Machine-learning estimates, not calculations

1. NiAl(110) on Ga2O3(010) (β-gallia structure): estimated r²SCAN+rVV10 (remark: this method failed a lab check: a work of adhesion's change between two substrates) interfacial work of separation 2.78 J/m2
2. Sn(110) grown on hexagonal NbN(10-11): estimated r²SCAN+rVV10 interfacial work of separation 2.74 J/m2
3. Sr(001) coating on VN(001): estimated r²SCAN+rVV10 (remark: this method has passed no lab check, and failed one on pairs that react) interfacial work of separation 1.22 J/m2
4. C2/m CuAl(001) on P4/mmm BaNb7O9(001): estimated r²SCAN+rVV10 interfacial work of separation 1.43 J/m2
5. CuGaS2(110) grown on ScPtSb(110): estimated r²SCAN+rVV10 interfacial work of separation 1.27 J/m2
6. PbCl2(001) grown on monoclinic BiVO4(010): estimated r²SCAN+rVV10 interfacial work of separation 0.42 J/m2
7. tetragonal MoO2(001) grown on MgTe2(100): estimated r²SCAN+rVV10 (remark: this method failed a lab check: work of separation) interfacial work of separation 0.8 J/m2
8. I4/mcm Co2B(211) on I4/mcm TiSb2(110): estimated r²SCAN+rVV10 interfacial work of separation 2.8 J/m2
9. YB2(10-11) grown on ErMg(110): estimated r²SCAN+rVV10 interfacial work of separation 2.32 J/m2
10. Pd5B2(100) grown on RbI(110): estimated r²SCAN+rVV10 (remark: this method failed a lab check: work of separation) interfacial work of separation 0.72 J/m2
11. Pd(001) coating on NiGe(210): estimated r²SCAN+rVV10 (remark: this method has passed no lab check, and failed one on pairs that react) interfacial work of separation 3.45 J/m2
12. Fm-3m ScS(100) on P-421c Pd4Se(001): estimated r²SCAN+rVV10 interfacial work of separation 2.87 J/m2
13. I4/mcm Zr2Ni(101) on P6/mmm NbB2(10-11): estimated r²SCAN+rVV10 interfacial work of separation 3.95 J/m2
14. NbP(103) grown on Cr3C2(001): estimated r²SCAN+rVV10 interfacial work of separation 3.75 J/m2
15. TiAl(001) grown on BaMoO3(110): estimated r²SCAN+rVV10 interfacial work of separation 3.37 J/m2
16. Cu(001) coating on TaSi2(10−11): estimated r²SCAN+rVV10 (remark: this method has passed no lab check, and failed one on pairs that react) interfacial work of separation 3.18 J/m2
17. TaNi3(010) grown on LaNi2(111): estimated r²SCAN+rVV10 interfacial work of separation 3.89 J/m2
18. P63mc MoN(11-20) on Pcca BiGaO3(010): estimated r²SCAN+rVV10 (remark: this method failed a lab check: work of separation) interfacial work of separation 1.47 J/m2
19. Cd(0001) grown on NdAlO3(10-11): estimated r²SCAN+rVV10 (remark: this method failed a lab check: work of separation) interfacial work of separation 0.61 J/m2
20. Pm-3m NbO(100) on P-3m1 CaMg2As2(10-11): estimated r²SCAN+rVV10 (remark: this method failed a lab check: work of separation) interfacial work of separation 1.34 J/m2
21. F-43m BAs(110) on Pnma LaScO3(001): estimated r²SCAN+rVV10 interfacial work of separation 1.89 J/m2
22. AuSn(0001) grown on RbLaS2(0001): estimated r²SCAN+rVV10 (remark: this method failed a lab check: work of separation) interfacial work of separation 0.87 J/m2
23. Fd-3m LaMg2(100) on Fm-3m TiN(100): estimated r²SCAN+rVV10 interfacial work of separation 1.82 J/m2
24. Ag3Sn(100) grown on B6As(0001): estimated r²SCAN+rVV10 (remark: this method failed a lab check: work of separation) interfacial work of separation 2.48 J/m2
25. SrNbO3(010) grown on Si3Ge(112) [diamond structure (110)]: estimated r²SCAN+rVV10 (remark: this method failed a lab check: work of separation) interfacial work of separation 1.81 J/m2
26. NiMnSb(100) grown on CsBr(110): estimated r²SCAN+rVV10 (remark: this method failed a lab check: work of separation) interfacial work of separation 0.63 J/m2
27. Co(0001) on Nb-ended NbB2(0001) (aluminium diboride structure): estimated r²SCAN+rVV10 (remark: this method has passed no lab check, and failed one on pairs that react) interfacial work of separation 5.26 J/m2
28. La(001) on Al-ended AlB2(0001) (aluminium diboride structure): estimated r²SCAN+rVV10 (remark: this method has passed no lab check, and failed one on pairs that react) interfacial work of separation 2.07 J/m2
29. NdB6(111) grown on PtAl(111): estimated r²SCAN+rVV10 interfacial work of separation 2.47 J/m2
30. Cmc21 WP2(010) on Pnma TiSi(210): estimated r²SCAN+rVV10 interfacial work of separation 2.45 J/m2
31. Pm-3m BaMoO3(100) on P63/mmc Co(10-10): estimated r²SCAN+rVV10 interfacial work of separation 2.59 J/m2
32. Ir(111) coating on Ni2Si(210): estimated r²SCAN+rVV10 (remark: this method has passed no lab check, and failed one on pairs that react) interfacial work of separation 4.37 J/m2